Estimated by a model fitted to DFT

- hafnium(10-11) on top of Ni$_{3}$Ge(111): ML-r²SCAN+rVV10 ideal work of separation 4.32 J m⁻²
- silver subfluoride (01-11) on top of scandium(III) sulfide (001): ML-r²SCAN+rVV10 (remark: this method failed a lab check: work of separation) ideal work of separation 1.22 J m⁻²
- Fm-3m Ac(100) on P63/mmc VP(10-10): ML-r²SCAN+rVV10 ideal work of separation 2.37 J m⁻²
- Pm-3n V3Sn(111) on P-3m1 SnSe2(0001): ML-r²SCAN+rVV10 (remark: this method failed a lab check: work of separation) ideal work of separation 3.52 J m⁻²
- Fe$_{3}$Al$_{2}$Si$_{4}$(010) on top of MgAg(100): ML-r²SCAN+rVV10 ideal work of separation 2.37 J m⁻²
- Pm-3n Nb3Ge(110) on P-4m2 AlInAs2(100) [zincblende (110)]: ML-r²SCAN+rVV10 (remark: this method failed a lab check: work of separation) ideal work of separation 3.08 J m⁻²
- palladium(111) on top of BaCu$_{2}$O$_{2}$(001): ML-r²SCAN+rVV10 (remark: this method failed a lab check: work of separation) ideal work of separation 1.48 J m⁻²
- molybdenum monocarbide (11-20) on top of magnesium cyanamide (01-12): ML-r²SCAN+rVV10 (remark: this method failed a lab check: work of separation) ideal work of separation 1.44 J m⁻²
- hafnium disilicide (010) on top of manganese aluminum (201): ML-r²SCAN+rVV10 ideal work of separation 3.4 J m⁻²
- nickel diantimonide (101) on top of TmIn$_{3}$(110): ML-r²SCAN+rVV10 ideal work of separation 1.62 J m⁻²
- copper(001) coating on PdCoO$_{2}$(01−12): ML-r²SCAN+rVV10 (remark: this method has passed no lab check, and failed one on pairs that react) ideal work of separation 2.28 J m⁻²
- YGe(010) on top of trigonal silica(10-10): ML-r²SCAN+rVV10 (remark: this method failed a lab check: work of separation) ideal work of separation 2.74 J m⁻²
- HgCdTe$_{2}$(112) [zincblende (110)] on top of cubic lead titanate (110): ML-r²SCAN+rVV10 ideal work of separation 0.39 J m⁻²
- Ti$_{2}$GaN(0001) on top of SnF$_{3}$(100): ML-r²SCAN+rVV10 (remark: this method failed a lab check: work of separation) ideal work of separation 3.75 J m⁻²
- diyttrium carbide (0001) on top of dititanium oxide (01-11): ML-r²SCAN+rVV10 ideal work of separation 1.96 J m⁻²
- magnesium(10-10) on top of titanium disilicide (001) [Fddd]: ML-r²SCAN+rVV10 ideal work of separation 1.72 J m⁻²
- SmRh(100) on top of Pd$_{3}$Te$_{2}$(010): ML-r²SCAN+rVV10 ideal work of separation 3.02 J m⁻²
- ruthenium diantimonide (010) on top of CaGeN$_{2}$(110): ML-r²SCAN+rVV10 ideal work of separation 0.78 J m⁻²
- ferroelectric orthorhombic zirconia(100) on top of potassium tetrachloropalladate(II) (001): ML-r²SCAN+rVV10 ideal work of separation 0.26 J m⁻²
- P63/mmc Nb2GaC(0001) on P-3m1 HfS2(0001): ML-r²SCAN+rVV10 (remark: this method failed a lab check: work of separation) ideal work of separation 2.23 J m⁻²
- Pm-3m TbHg(110) on C2/m TiO(001): ML-r²SCAN+rVV10 ideal work of separation 2.48 J m⁻²
- P63/mmc Ta2AlC(0001) on P6/mmm TaB2(0001): ML-r²SCAN+rVV10 ideal work of separation 6.73 J m⁻²
- I41md TaP(101) on I-42d AgInTe2(110): ML-r²SCAN+rVV10 (remark: this method failed a lab check: work of separation) ideal work of separation 1.68 J m⁻²
- R-3m HgIn(01-12) on Pnma PbCl2(001): ML-r²SCAN+rVV10 (remark: this method failed a lab check: work of separation) ideal work of separation 0.34 J m⁻²
- scandium oxysulfide (0001) on top of cubic carbon(110): ML-r²SCAN+rVV10 ideal work of separation 1.41 J m⁻²
- Pm-3m LaZn(110) on Im-3m Na(110): ML-r²SCAN+rVV10 ideal work of separation 0.76 J m⁻²
- zinc telluride (100) on top of magnesium chloride (0001): ML-r²SCAN+rVV10 ideal work of separation 0.17 J m⁻²
- P63/mmc Zr(10-10) on Fm-3m GdSb(100): ML-r²SCAN+rVV10 ideal work of separation 2.61 J m⁻²
- titanium disilicide (010) [Fddd] on top of vanadium diboride (10-11): ML-r²SCAN+rVV10 ideal work of separation 2.79 J m⁻²
- Pm-3m HoRh(110) on Fm-3m K2Te(110): ML-r²SCAN+rVV10 (remark: this method failed a lab check: work of separation) ideal work of separation 0.81 J m⁻²
- iron monoboride (210) on top of zinc aluminate (100): ML-r²SCAN+rVV10 (remark: this method failed a lab check: work of separation) ideal work of separation 1.75 J m⁻²
- sodium(111) on top of LiZn(111): ML-r²SCAN+rVV10 ideal work of separation 0.66 J m⁻²